ML estimates for known or invented materials (not first-principles results)

* C12H22CoO6 in P-1, No. 2: ML-r²SCAN r2SCAN-BTE orientationally averaged lattice thermal conductivity at room temperature in the isotopically pure limit 1.66 W m⁻¹ K⁻¹
* Ba3AlSb3 in Cmce, No. 64, W_Sb: ML-r²SCAN+rVV10 with HSE06 band edges (remark: further charges may be stable) E(+/0) - E_VBM 0.27 eV
* Zr in P6_3/mmc, No. 194, dilute Sn dopant: ML-r²SCAN E_sol relative to the pure solute element -1.29 eV
* InB3P4 in P-43m, P on B's site, in the growth that favours it most: ML-r²SCAN with HSE06 band edges (remark: further charges may be stable) defect formation energy E^f for a mid-gap Fermi level 1.84 eV
* W3Bi gate electrode on a-ZrO2: ML-r²SCAN (remark: a learned potential made the glass; this method failed a lab check) EWF 4.28 eV
* CdMnSe in Pna2_1, No. 33: ML-HSE06 predicted energy band gap 1.29 eV
* Cmcm CsCuO(100) on I-42d CuGaS2(101), fit 2: ML-r²SCAN+rVV10 with HSE06 band edges band offset VBM(film) − VBM(substrate) 0.64 eV
* Nd10Mg2Al2RuV2W3O30 in Immm, No. 71: ML-r²SCAN+U (remark: 4f levels left out) predicted energy band gap 0.75 eV
* ScTaPt4 in C2/m, No. 12: ML-r²SCAN shear elastic modulus 77 GPa
* CsS (011) on top of PbZrO3 (100): ML-r²SCAN+rVV10 with HSE06 band edges band offset VBM(film) − VBM(substrate) 0.75 eV
* a-Bi2O3-La2O3-HfO2 (molar ratio 56.9:15.5:27.6): ML-r²SCAN (remark: a learned potential made the glass) static dielectric constant 23.9
* AlBiO4 in P2/m, No. 10: ML-r²SCAN+rVV10 shear elastic modulus 93 GPa
* La0.5Bi0.5InO3/NaNbO3 on Ba0.5Sr0.5HfO3(001): an ML model of a dielectric-dependent hybrid + SOC (remark: this method failed a lab check) band offset CBM(second layer) − CBM(first layer) -1.41 eV
* Ca2Ag12Ba5 in R-3m, No. 166, (0001) slab: an ML model of the study of adsorption in HSE06 (starting from r²SCAN's structures) hybrid-DFT (HSE06) adsorption energy for *S -2.30 eV
* LaY2Co2B2N3 in I4/mmm, No. 139: ML-r²SCAN predicted energy band gap 0.00 eV
* Ti4MnCo3 in P4/mmm, No. 123: ML-r²SCAN B0 165 GPa